compound & space group & method & C12 [GPa] \\
\hline
orthorhombic Co3 O4 Rb2 & Ibam, #72 & ML-r²SCAN & 47 \\